Li6Cu3Ge3O4N4F4 (I-4) / ML-DFT-HSE06 / estimated VBM–CBM gap 2.73 eV
amorphous Sc43Si42P15 oxide / ML-DFT-r2SCAN (remark: a learned potential made the glass) / low-frequency dielectric constant 8.4
Pd6Ge5Sb (#194) / ML-DFT-r2SCAN / ρ(300 K) 21.1 μΩ cm
NaCaGdF6 (P3), F vacancy / ML-r2SCAN with HSE06 band edges (remark: further charges may be stable) / (0/-1) CTL above the VBM 8.31 eV
β-Al0.5In0.5GaO3/β-Al1.5Ga0.5O3 on β-Al0.75In0.25GaO3(010) / an ML model of a dielectric-dependent hybrid with spin–orbit coupling (remark: this method failed a lab check) / conduction band offset ΔE_c (positive if lower in β-Al0.5In0.5GaO3) 1.59 eV
interface between Pd3W and zirconia, with 7 interfacial O atoms per nm² / ML-DFT-r2SCAN (remark: a learned potential made the glass) / rigid work of separation 2.56 J m⁻²
Ta3Sn2Rh3P6 (#217), neutral V_Rh defect, rhodium chemical potential at its upper limit / ML-DFT-r2SCAN / E_form 2.30 eV
C11H15NO5 (P-1) / ML-DFT-r2SCAN / E_form -0.38 eV atom⁻¹
Zn5OSe4 (I-4m2) / ML-DFT-r2SCAN / hole eff. mass 0.81 mₑ
KAcONH (R3m) / ML-DFT-r2SCAN / G 22.6 GPa
(001)-oriented ReEu3O6 surface (#14) / ML-DFT-r2SCAN / work function 2.63 eV
cadmium selenogallate (CdGa2Se4) (#164) / ML-HSE06+D3 / E_form -0.62 eV atom⁻¹
Sc3ZrCu2 (P4mm), (001) surface / ML-DFT-r2SCAN / work function 3.69 eV
bilayer TlSiTe / ML-r2SCAN+rVV10 (remark: this method failed a lab check) / ideal work of separation 0.312 J m⁻²
CuSi (#198) / ML-DFT-HSE06 / estimated VBM–CBM gap 0.00 eV
a-Zr24.9Lu10.2O65 / ML-r2SCAN+rVV10 (remark: a learned potential made the glass) / mass density 6.57 g cm⁻³